Estimated by a model fitted to DFT

| Compound | System | Functional | Migration barrier [eV] |
|---|---|---|---|
| diamond-cubic C | carbon-vacancy-assisted migration of carbon-site ruthenium, charge state -2 | surrogate DFT (r2SCAN) | 7.91 |
| zinc-blende GaSb | diffusion of interstitial cobalt, charge state +2 | ML-predicted DFT (r2SCAN) | 0.49 |
| bulk 2H-WSe2 | diffusion of interstitial tellurium, charge state +2 | estimated hybrid DFT (HSE06) | 1.35 |
| 3C-SiC | silicon-vacancy-assisted migration of silicon-site hafnium, charge state 0 | estimated DFT (r2SCAN) | 5.19 |